In0.0625Al0.9375As/In0.875Al0.125As0.375P0.625 on InP(001) was studied in ML-HSE06+SOC (remark: this method failed a lab check), where its conduction-band offset (In0.875Al0.125As0.375P0.625 minus In0.0625Al0.9375As) equals -0.4 eV.
the junction between In0.3125Ga0.6875P0.125Sb0.875 and Al0.25Ga0.75Sb (substrate: GaP(001)) was studied in ML-HSE06+SOC (remark: this method failed a lab check), where its conduction-band offset (Al0.25Ga0.75Sb minus In0.3125Ga0.6875P0.125Sb0.875) equals 0.1 eV.
the junction between In0.6875Al0.3125P and Si0.75Ge0.25 (substrate: In0.9375Ga0.0625P(110)) was studied in ML-HSE06+SOC (remark: this method failed a lab check), where its conduction-band offset (Si0.75Ge0.25 minus In0.6875Al0.3125P) equals -0.6 eV.
the junction between In0.3125Ga0.6875P and In0.125Ga0.875As0.875P0.125 (substrate: InP(001)) was studied in ML-HSE06+SOC (remark: this method failed a lab check), where its conduction-band offset (In0.125Ga0.875As0.875P0.125 minus In0.3125Ga0.6875P) equals -0.3 eV.
the junction between In0.375Ga0.625As and MgS (substrate: InP(001)) was studied in ML-HSE06+SOC (remark: this method failed a lab check), where its conduction-band offset (MgS minus In0.375Ga0.625As) equals 1.2 eV.
Within ML-HSE06+SOC, InP/In0.75Al0.25As0.75Sb0.25 on InP(001) (remark: this method failed a lab check) is found to have a conduction-band offset (In0.75Al0.25As0.75Sb0.25 minus InP) of -0.1 eV.
Within ML-HSE06+SOC, GaAs/Al0.25Ga0.75As0.3125P0.6875 on In0.55Ga0.45As(001) (remark: this method failed a lab check) is found to have a conduction-band offset (Al0.25Ga0.75As0.3125P0.6875 minus GaAs) of 0.3 eV.
Within ML-HSE06+SOC, Si0.21875Ge0.78125/Sn on Ge(110) (remark: this method failed a lab check) is found to have a conduction-band offset (Sn minus Si0.21875Ge0.78125) of -0.2 eV.
Within ML-HSE06+SOC, the junction between Si0.09375Ge0.8125Sn0.09375 and GaAs (substrate: Si0.25Ge0.75(001)) (remark: this method failed a lab check) is found to have a conduction-band offset (GaAs minus Si0.09375Ge0.8125Sn0.09375) of 0.0 eV.
the junction between Al0.1875Ga0.8125Sb and In0.6875Al0.3125As0.125P0.875 (substrate: In0.0625Ga0.9375Sb(001)) was studied in ML-HSE06+SOC (remark: this method failed a lab check), where its conduction-band offset (In0.6875Al0.3125As0.125P0.875 minus Al0.1875Ga0.8125Sb) equals -0.3 eV.
Within ML-HSE06+SOC, In0.3125Ga0.6875As/In0.125Al0.3125Ga0.5625As0.8125P0.1875 on GaAs(001) (remark: this method failed a lab check) is found to have a conduction-band offset (In0.125Al0.3125Ga0.5625As0.8125P0.1875 minus In0.3125Ga0.6875As) of 0.6 eV.
the junction between In0.625Al0.375As and In0.25Al0.625Ga0.125As0.1875P0.8125 (substrate: In0.375Al0.625As(001)) was studied in ML-HSE06+SOC (remark: this method failed a lab check), where its conduction-band offset (In0.25Al0.625Ga0.125As0.1875P0.8125 minus In0.625Al0.375As) equals 0.2 eV.
Within ML-HSE06+SOC, the junction between In0.8125Al0.1875As0.25P0.75 and Al0.0625In0.9375As0.875Sb0.125 (substrate: GaAs(001)) (remark: this method failed a lab check) is found to have a conduction-band offset (Al0.0625In0.9375As0.875Sb0.125 minus In0.8125Al0.1875As0.25P0.75) of -0.5 eV.
the junction between Al0.9375Ga0.0625As and GaAs0.8125P0.1875 (substrate: AlAs(001)) was studied in ML-HSE06+SOC (remark: this method failed a lab check), where its conduction-band offset (GaAs0.8125P0.1875 minus Al0.9375Ga0.0625As) equals -0.1 eV.
the junction between In0.3125Ga0.6875Sb and AlP0.1875Sb0.8125 (substrate: InAs(001)) was studied in ML-HSE06+SOC (remark: this method failed a lab check), where its conduction-band offset (AlP0.1875Sb0.8125 minus In0.3125Ga0.6875Sb) equals 0.3 eV.
the junction between In0.5625Al0.4375As0.3125P0.6875 and Hg0.25Zn0.75S (substrate: InP(110)) was studied in ML-HSE06+SOC (remark: this method failed a lab check), where its conduction-band offset (Hg0.25Zn0.75S minus In0.5625Al0.4375As0.3125P0.6875) equals -0.7 eV.
Within ML-HSE06+SOC, the junction between AlAs0.5Sb0.5 and In0.0625Al0.9375As (substrate: InP(001)) (remark: this method failed a lab check) is found to have a conduction-band offset (In0.0625Al0.9375As minus AlAs0.5Sb0.5) of -0.2 eV.
Within ML-HSE06+SOC, ZnS0.4375Te0.5625/AlAs on Ge(110) (remark: this method failed a lab check) is found to have a conduction-band offset (AlAs minus ZnS0.4375Te0.5625) of -0.2 eV.
Within ML-HSE06+SOC, Hg0.625Zn0.1875Cd0.1875S0.125Se0.875/GaAs0.3125Sb0.6875 on InAs(110) (remark: this method failed a lab check) is found to have a conduction-band offset (GaAs0.3125Sb0.6875 minus Hg0.625Zn0.1875Cd0.1875S0.125Se0.875) of 0.7 eV.
Within ML-HSE06+SOC, the junction between In0.4375Ga0.5625As and In0.0625Al0.3125Ga0.625As (substrate: InP(001)) (remark: this method failed a lab check) is found to have a conduction-band offset (In0.0625Al0.3125Ga0.625As minus In0.4375Ga0.5625As) of 0.4 eV.
Within ML-HSE06+SOC, the junction between GaAs0.25P0.75 and In0.0625Al0.9375As (substrate: GaAs0.9375Sb0.0625(001)) (remark: this method failed a lab check) is found to have a conduction-band offset (In0.0625Al0.9375As minus GaAs0.25P0.75) of 0.0 eV.
the junction between In0.625Ga0.375As0.6875P0.3125 and Al0.8125Ga0.1875Sb (substrate: InAs(001)) was studied in ML-HSE06+SOC (remark: this method failed a lab check), where its conduction-band offset (Al0.8125Ga0.1875Sb minus In0.625Ga0.375As0.6875P0.3125) equals 1.2 eV.
the junction between ZnS0.4375Se0.5625 and In0.875Ga0.125As (substrate: InAs0.25P0.75(001)) was studied in ML-HSE06+SOC (remark: this method failed a lab check), where its conduction-band offset (In0.875Ga0.125As minus ZnS0.4375Se0.5625) equals -0.7 eV.
Within ML-HSE06+SOC, the junction between In0.625Al0.3125Ga0.0625As0.75P0.25 and AlSb (substrate: GaSb(001)) (remark: this method failed a lab check) is found to have a conduction-band offset (AlSb minus In0.625Al0.3125Ga0.0625As0.75P0.25) of 0.9 eV.
Within ML-HSE06+SOC, the junction between In0.75Ga0.25As and In0.4375Al0.5625As0.5625Sb0.4375 (substrate: GaSb(110)) (remark: this method failed a lab check) is found to have a conduction-band offset (In0.4375Al0.5625As0.5625Sb0.4375 minus In0.75Ga0.25As) of 0.9 eV.
GaAs/Hg0.1875Zn0.5625Mg0.25S on GaAs(001) was studied in ML-HSE06+SOC (remark: this method failed a lab check), where its conduction-band offset (Hg0.1875Zn0.5625Mg0.25S minus GaAs) equals -0.2 eV.
Within ML-HSE06+SOC, In0.5Al0.5Sb/In0.1875Al0.6875Ga0.125Sb on InP(110) (remark: this method failed a lab check) is found to have a conduction-band offset (In0.1875Al0.6875Ga0.125Sb minus In0.5Al0.5Sb) of 0.1 eV.
Within ML-HSE06+SOC, the junction between AlAs0.625Sb0.375 and GaAs0.8125Sb0.1875 (substrate: GaSb(001)) (remark: this method failed a lab check) is found to have a conduction-band offset (GaAs0.8125Sb0.1875 minus AlAs0.625Sb0.375) of -0.7 eV.
Within ML-HSE06+SOC, In0.5625Ga0.4375As/In0.5Ga0.5As0.9375P0.0625 on InP(001) (remark: this method failed a lab check) is found to have a conduction-band offset (In0.5Ga0.5As0.9375P0.0625 minus In0.5625Ga0.4375As) of 0.1 eV.
Within ML-HSE06+SOC, the junction between Al0.125Ga0.875As0.9375P0.0625 and MgS0.9375Se0.0625 (substrate: In0.34Al0.66As(110)) (remark: this method failed a lab check) is found to have a conduction-band offset (MgS0.9375Se0.0625 minus Al0.125Ga0.875As0.9375P0.0625) of 0.6 eV.
In0.5Al0.5As/InAs on Al0.3125Ga0.6875Sb(001) was studied in ML-HSE06+SOC (remark: this method failed a lab check), where its conduction-band offset (InAs minus In0.5Al0.5As) equals -0.6 eV.
Within ML-HSE06+SOC, the junction between In0.5625Al0.4375As0.4375P0.5625 and Al0.4375Ga0.5625As (substrate: In0.25Al0.75As(001)) (remark: this method failed a lab check) is found to have a conduction-band offset (Al0.4375Ga0.5625As minus In0.5625Al0.4375As0.4375P0.5625) of 0.0 eV.